Machine-learning estimates, not calculations

NiAl (110) [Pm-3m] on a BaTe2 (112) [I4/mcm] substrate by ML-estimated r2SCAN+rVV10 (remark: this method failed a lab check: work of separation) -> work of separation 1.05 J/m²